Machine-learning estimates, not calculations

Calculations on a film of Cu(100) on orthorhombic SrZrO₃(010) with ML-estimated r2SCAN+rVV10 (remark: this method failed a lab check: work of separation) yield a work of separation per unit area of 1.38 J/m².

With ML-estimated r2SCAN+rVV10, we obtain for the Pb(001)/Sn-terminated orthorhombic perovskite-structured SrSnO₃(010) interface (remark: this method failed a lab check: a work of adhesion's change between two substrates) an interface separation energy of 0.91 J/m².

With ML-estimated r2SCAN+rVV10, we obtain for a film of Ti(101̄0) on NdGa₂(101̄2) a work of separation per unit area of 3.2 J/m².

With ML-estimated r2SCAN+rVV10, we obtain for a film of ZrTe₃(001) on Ni₃Sn₄(001) a work of separation per unit area of 0.99 J/m².

With ML-estimated r2SCAN+rVV10, we obtain for a film of InP(111)B on Sb₂Te₃(0001) a work of separation per unit area of 0.41 J/m².

With ML-estimated r2SCAN+rVV10, we obtain for P63/mmc Nb2GaC(0001) on Pnma BaCO3(100) (remark: this method failed a lab check: work of separation) a work of separation per unit area of 1.5 J/m².

Calculations on a film of YbHg(111) on ScS(100) with ML-estimated r2SCAN+rVV10 yield a work of separation per unit area of 1.08 J/m².

With ML-estimated r2SCAN+rVV10, we obtain for the Ag(001)/Ti-terminated 211 MAX-structured Ti₂GaC(0001) interface (remark: this method has passed no lab check, and failed one on pairs that react) an interface separation energy of 3.32 J/m².

With ML-estimated r2SCAN+rVV10, we obtain for a film of Mg(101̄0) on HfN(100) a work of separation per unit area of 1.52 J/m².

With ML-estimated r2SCAN+rVV10, we obtain for Pm-3m NiAl(110) on Fm-3m Co2FeAl(110) a work of separation per unit area of 4.59 J/m².

Calculations on a film of YCu₅(101̄0) on NbB(010) with ML-estimated r2SCAN+rVV10 yield a work of separation per unit area of 3.89 J/m².

Calculations on a film of YMg(111) on TmIn₃(100) with ML-estimated r2SCAN+rVV10 yield a work of separation per unit area of 2.32 J/m².